Surrogate-model predictions for materials that may not exist:

crystal & space group & case & method & remark & result \\
\hline
intermetallic La$_{3}$Pd$_{2}$Al$_{7}$ & Immm, #71 & neutral palladium vacancy (V$_{Pd}$), Pd-rich & ML-r2SCAN & - & formation enthalpy 2.56 eV \\
La$_{6}$Ge$_{2}$Sb$_{3}$Te & C2/m, #12 & - & ML-r²SCAN+rVV10 & - & enthalpy of formation -1.38 eV atom⁻¹ \\
a-Mg$_{0.7}$Si$_{0.3}$OLa$_{0.43}$ on top of 4H-SiC & - & - & ML-r²SCAN with hybrid band edges & a learned potential made the glass; this method failed a lab check & CBO (insulator minus the semiconductor) 0.34 eV \\
Si(110)–NiAs$_{2}$ interface, with Te segregation & - & - & ML-r²SCAN with HSE06 band edges & this method failed a lab check & electron barrier height 0.33 eV \\